Estimated by a model fitted to DFT

Within ML-estimated r²SCAN+rVV10, cubic LiZnP(110) deposited on cubic CoAl2O4(110) is found to have an interfacial work of separation of 1.5 J/m^2. cubic YP(100) deposited on orthorhombic LiC(101) was studied in ML-estimated r²SCAN+rVV10 (remark: this method failed a lab check: work of separation), where its interfacial work of separation equals 0.65 J/m^2.